Estimates, from a fitted model

Each compound, then its ML-estimated band gap [eV]
SCl₄O = 3.51
Si₀.₀₅Ge₀.₉₅Se₂ = 2.31
Ni₀.₉₉Mg₀.₀₁O₃ = 1.16
EuTeI = 1.12
CoKP₂S₇ = 2.22
AgInTeSe = 1.05
SnAg₂Cu₂O₄ = 1.70
Na2In2SnSe6 (Cc) = 2.20
PtRb₂Br₆ = 1.81
SmP₂S₇ = 2.56
Na₂.₄K₀.₆Bi = 0.16
NiSr₂N₂ = 1.13
Cs₀.₉Li₀.₁IO₂F₂ = 4.48
Cu0.51Ag0.49I = 2.85
Sr₃S₄ = 2.61
Ag₃Zn₄Sc₃Sb₂O₁₅ = 3.04
K2Gd2Sb2Te9 = 0.62
Nd₃SmS₆ = 2.25
Tl₄Nb₂Te₁₁ = 0.57
Al₂GaFe₀.₉₇Bi₀.₀₃O₆ = 2.77
SrScCuTe₀.₈S₂.₂ = 1.67
Al₂₃P₅₀ = 1.41
SrZn5As3P = 0.87
TmLiRb₂F₆ = 10.43
tetragonal Ba₂ZnO₂Cu₂S₂ (I4/mmm) = 2.57
Al₃NdO₆ = 6.31
orthorhombic AlAsSe₄ (P222) = 1.72
Ba3Zn9Sb6P2 = 0.23
tetragonal PbBi₀.₉₅La₀.₀₅O₂Cl (I4/mmm) = 2.53
SbSiRu = 0.66
Cu₃Na₂Ge₄S₁₂ = 2.09
Pb₃Se₂IBr = 1.49